Estimates, from a fitted model

Columns: ML-estimated formation enthalpy per atom [eV/atom]; ML-estimated incompressibility [gigapascals]; ML-estimated average atomic volume [Å³]
TlVS₃, -0.71 31.0 22.2
Dy₃Fe₃MoSeS₁₀, -1.3 63 20.7
Cd₀.₃₉Mn₀.₆₁Se, -0.77 51 25.6
TmHO, -2.5 119 11.80
S4F4, -1.0 6.7 19.64
AgGa₅Te₈, -0.42 35.0 30.3
RbAlH₂CO₅, -2.0 38.4 11.43
Li₄ZrMn₂S₂O₁₂, -2.3 75 11.39
S₁.₅₄Pt₀.₄₆, -0.30 35.8 19.75
AlFe₅, -0.11 140 12.08
BaAl₀.₆₅Zn₂.₃₅, -0.26 42.7 24.0
Y6C5, -0.52 97 17.58
CaCeO₃, -3.6 120 14.64
BiPt₃, -0.13 188 17.20
SrTm₆Sn₇O₂₄, -2.9 192 12.54
ZnH₆SeO₇, -1.1 33.9 9.68
Zr₀.₉₅Ti₀.₀₅SiO₄, -3.5 225 10.83
CoAg₄Se₃, -0.19 55 20.9
HgAl₂, -0.03 71 19.90
Ir₅Ru₆O₂₂, -1.0 294 10.54
BeSb, -0.03 71 19.03
HfCu₄.₅Ag₀.₅, -0.13 147 13.55
AgO₂, 0.08 79 12.13
CeBrO, -3.3 53 21.3
Sr₂Zn₂B₄SO₁₁, -2.6 82 11.66
GdNbN₂, -1.6 225 12.43
KFeBr₄, -1.2 12.1 32.8
GdPd2, -0.9 122 18.41
RbC₃, 0.12 23.9 21.4
Sn₂Cu₃, -0.04 90 16.62
Ca₂BiOF₅, -3.3 68 14.03
Ca0.5Fe0.5S, -1.4 59 20.8